The following values are all machine-learning estimates of the named functional's results, rather than calculations or measurements. Some random noise has been added.

ML-r2SCAN+rVV10 | an overlayer of In(101) on V-ended VB2(0001) (aluminium diboride structure) with 1.29 ML of S at the buried interface (remark: this method has passed no lab check, and failed one on pairs that react) | relaxed separation work | 0.68 J/m²
Within the ML-HSE06 approximation, the pair binding energy (neutral charge states, negative if unbound) for an interstitial Pd atom in the first coordination shell of Bi substituting for C in SiC (P63mc) takes the value about 1.3 eV.
Applied to an interface between V3B2 and SiGe(001) containing the N-on-Si substitution (remark: an idealized interface), ML-r2SCAN gives the bulk-to-interface segregation energy as -4.27 eV.
Based on ML-HSE06, the pair stabilization energy (energy saved by combining two neutral defects into a neutral complex) for the 1NN complex of In on the Mo sublattice with a single Ru adatom in monolayer MoS2 is estimated at about 3.3 eV.
